Estimates from a network trained on simulations for materials that may not exist (not simulated directly).

Calculations on La₂AlCu₂BRh₂O₂ [Pmmn, #59] with ML-r²SCAN yield a longitudinal sound speed of 5.22 km/s.
Calculations on NdInPt [P63/mmc] with ML-r²SCAN yield a longitudinal sound speed of 3.50 km/s.
With ML-r²SCAN, we obtain for W₄VSi₁₀ [I4/mmm, #139] a longitudinal sound speed of 7.46 km/s.
With ML-r²SCAN, we obtain for BiZn₄Ag₈ [I4/mmm, #139] a longitudinal sound speed of 3.58 km/s.
With ML-r²SCAN, we obtain for Pd₉VMn₂ [P4/nmm, #129] a longitudinal sound speed of 4.89 km/s.
Calculations on Pt₇YSb₂P₂ [I4/mmm, #139] with ML-r²SCAN yield a longitudinal sound speed of 4.12 km/s.
With ML-r²SCAN, we obtain for Sc4AuGeC2 [P-6m2] a longitudinal sound speed of 5.66 km/s.
With ML-r²SCAN, we obtain for CuAlY₂Ge [Pmmn, #59] a longitudinal sound speed of 5.28 km/s.
With ML-r²SCAN, we obtain for Pb₂PdTe₂N₆Br₂ [P2₁/c, #14] a longitudinal sound speed of 2.87 km/s.
Calculations on WNbRh₂ [I4/mmm, #139] with ML-r²SCAN yield a longitudinal sound speed of 5.69 km/s.
Calculations on In₅CuTe₈ [P4̄2m, #111] with ML-r²SCAN+rVV10 yield a longitudinal sound speed of 3.03 km/s.
Calculations on Pt₉Ni₂Au [P4/mmm, #123] with ML-r²SCAN yield a longitudinal sound speed of 4.16 km/s.
With ML-r²SCAN, we obtain for Al₃Pt₂Y₂ [C2/m, #12] a longitudinal sound speed of 4.85 km/s.
Calculations on B₃CoP₄ [Pm, #6] with ML-r²SCAN yield a longitudinal sound speed of 9.55 km/s.
With ML-r²SCAN+rVV10, we obtain for dicesium selenide (Cs₂Se) [Fm3̄m, #225] a longitudinal sound speed of 2.32 km/s.
Calculations on Zn₈Sc₃Ge₄ [I4/mmm, #139] with ML-r²SCAN yield a longitudinal sound speed of 4.88 km/s.
Calculations on AlY₃Fe₂ [P6₃/mmc, #194] with ML-r²SCAN yield a longitudinal sound speed of 4.61 km/s.
With ML-r²SCAN, we obtain for Cr₆BaGe₆ [Amm2, #38] a longitudinal sound speed of 4.70 km/s.
With ML-r²SCAN, we obtain for Zn2Rh4InGa [P4/mmm] a longitudinal sound speed of 5.38 km/s.
Calculations on BiZnPtBa [Pmm2, #25] with ML-r²SCAN yield a longitudinal sound speed of 2.93 km/s.
With ML-r²SCAN, we obtain for Mo₃RuY [Pm3̄m, #221] a longitudinal sound speed of 5.64 km/s.
Calculations on Sr₄P₂O [I4/mmm, #139] with ML-r²SCAN+rVV10 yield a longitudinal sound speed of 5.22 km/s.
Calculations on TiRu₂Ba₃S₉ [R3̄m, #166] with ML-r²SCAN yield a longitudinal sound speed of 4.80 km/s.
With ML-r²SCAN+U, we obtain for GaSb₃P₆O₂₄ [R3, #146] a longitudinal sound speed of 6.24 km/s.